A fitted model's guesses.

We ran ML-r2SCAN with HSE06 band edges on H on O's site in ZnO in P63mc (remark: further charges may be stable) and found that its charge-state transition level (+/0) referenced to the VBM is 2.43 eV.

When ScTi5N3 in Pmn21 is calculated with ML-r2SCAN meta-GGA, the shear modulus G is 119 GPa.